Y2BiSbO6 (P3m1) was studied in ML-r²SCAN, where its ionic part of the relative permittivity equals 11.8.
CaZnSi2P4 (I-4) was studied in ML-r²SCAN, where its ionic part of the relative permittivity equals 5.1.
Within ML-r²SCAN+U and PBEsol+U, Sc2CoMnO6 (P21/c) is found to have an ionic part of the relative permittivity of 16.0.
beta-BaB4O7 was studied in ML-r²SCAN, where its ionic part of the relative permittivity equals 6.3.
Ba2TiWO6 (R3m) was studied in ML-r²SCAN+U and HSE06, where its ionic part of the relative permittivity equals 27.5.
Cs4SrHg3F12 (Im-3m) was studied in ML-r²SCAN and HSE06, where its ionic part of the relative permittivity equals 7.7.
Ni3NbO6 (Pna21) was studied in ML-PBEsol+U, where its ionic part of the relative permittivity equals 13.4.
Within ML-r²SCAN and r²SCAN+rVV10, NaCuSi3S7 (P31) is found to have an ionic part of the relative permittivity of 2.54.
Ba2SrSn2O7 (I4/mmm) was studied in ML-r²SCAN, where its ionic part of the relative permittivity equals 19.3.
Ba2Ca6Be4Bi3Sb5 (Cmc21) was studied in ML-r²SCAN and r²SCAN+rVV10, where its ionic part of the relative permittivity equals 7.1.
Within ML-r²SCAN, CaWON2 (P1) is found to have an ionic part of the relative permittivity of 39.6.
TeB2O6 (C2/c) was studied in ML-r²SCAN and r²SCAN+rVV10, where its ionic part of the relative permittivity equals 3.42.
Within ML-r²SCAN, YZnPO (R-3m) is found to have an ionic part of the relative permittivity of 10.1.
Within ML-r²SCAN+U+rVV10 and HSE06, MnNiSe2 (C2/m) is found to have an ionic part of the relative permittivity of 8.0.
Within ML-r²SCAN, Ag2B2SiS6 (Cc) is found to have an ionic part of the relative permittivity of 2.55.
Within ML-r²SCAN, CsLa2CuTeSe3 (Cmcm) is found to have an ionic part of the relative permittivity of 7.1.
Sr2OTe (P42/mnm) was studied in ML-r²SCAN and r²SCAN+rVV10, where its ionic part of the relative permittivity equals 7.7.
Within ML-r²SCAN, RhAsO4 (I41md) is found to have an ionic part of the relative permittivity of 9.2.
NdRhTeO6 (P312) was studied in ML-r²SCAN, where its ionic part of the relative permittivity equals 8.0.
Sr6LaY2Pa3P12 (P2/m) was studied in ML-r²SCAN and r²SCAN+rVV10, where its ionic part of the relative permittivity equals 15.2.
MgFeRhO4 (Imma) was studied in ML-r²SCAN+U and HSE06, where its ionic part of the relative permittivity equals 5.5.
Within ML-r²SCAN+U and HSE06, SrFeSi4O10 (P4/ncc) is found to have an ionic part of the relative permittivity of 3.75.
GeTe2 (Fdd2) was studied in ML-r²SCAN and r²SCAN+rVV10, where its ionic part of the relative permittivity equals 2.66.
Lu3CuSiS7 (P63) was studied in ML-r²SCAN, where its ionic part of the relative permittivity equals 8.4.
Within ML-r²SCAN and r²SCAN+rVV10, MgSb4O7 (P-3m1) is found to have an ionic part of the relative permittivity of 7.7.
Within ML-r²SCAN, CuZr2N3 (P21/m) is found to have an ionic part of the relative permittivity of 25.3.
Mg8TeSe7 (F-43m) was studied in ML-r²SCAN, where its ionic part of the relative permittivity equals 2.42.
Tb6CoCuSnGeTe14 (P-1) was studied in ML-r²SCAN, where its ionic part of the relative permittivity equals 11.1.
Within ML-r²SCAN, CaZnO2 (P3121) is found to have an ionic part of the relative permittivity of 10.4.
Within ML-r²SCAN and r²SCAN+rVV10, YAgP2O6 (P-31c) is found to have an ionic part of the relative permittivity of 4.9.
La2GeP2O2 (R-3) was studied in ML-r²SCAN and r²SCAN+rVV10, where its ionic part of the relative permittivity equals 10.8.
Ca2Ru3O8 (C2/m) was studied in ML-PBEsol+U, where its ionic part of the relative permittivity equals 6.7.